Estimates from a network trained on simulations for possibly hypothetical materials (not first-principles results)

In0.8125Al0.1875P/In0.25Ga0.75As0.25Sb0.75 on GaSb(001) by ML-HSE06 + SOC (remark: this method failed a lab check) => electron barrier from the first layer into the second -0.09 eV
tetragonal HfO$_{2}$ (001)/tetragonal Sr$_{2}$ZnN$_{2}$ (001) interface by ML-r²SCAN+rVV10 (remark: this method failed a lab check) => work of separation 0.81 J/m²
NbAu$_{2}$ contact to AlSb (001) by ML-r²SCAN => interface energy 0.79 J/m²
TiS$_{2}$/1L-PdSe$_{2}$ junction by ML-r²SCAN+rVV10 => unrelaxed work of separation 0.28 J/m²
O$_{3}$Y$_{2}$ [C2/m], calcium at the yttrium position (CaY), defect formation energy minimized over growth conditions by ML-r²SCAN with HSE06 band edges (remark: further charges may be stable) => formation energy with Fermi level in mid gap -0.32 eV
glassy Hf$_{0.46}$Zr$_{0.46}$Sc$_{0.08}$O$_{1.96}$ by ML-r²SCAN+rVV10 (remark: a learned potential made the glass) => density 7.26 g/cm³
Fm-3m Pt(100) on P2/c Lu2WO6(001) by ML-r²SCAN+rVV10 with HSE06 band edges (remark: this method failed a lab check) => electron barrier 1.65 eV
P [Cmce], Y at infinite dilution by ML-r²SCAN+rVV10 => heat of solution from its element -1.27 eV
Cd$_{2}$Ga$_{6}$S$_{11}$ [C2], (40$\bar{1}$) facet by ML-r²SCAN => ionization energy 6.40 eV
Fe$_{5}$Pt$_{4}$ [I4/mmm], (101) facet by ML-r²SCAN => work function 4.45 eV
glassy Si$_{0.58}$N$_{0.29}$O$_{0.07}$H$_{0.06}$ (density 2.493 g/cm³) by ML-r²SCAN+rVV10 (remark: a learned potential made the glass) => Young's modulus 142 GPa
B2 HoMg (110) on GeSe$_{2}$ (10$\bar{1}$0) (P3$_{2}$21) by ML-r²SCAN+rVV10 with HSE06 band edges (remark: this method failed a lab check; 4f levels left out) => electron barrier 0.77 eV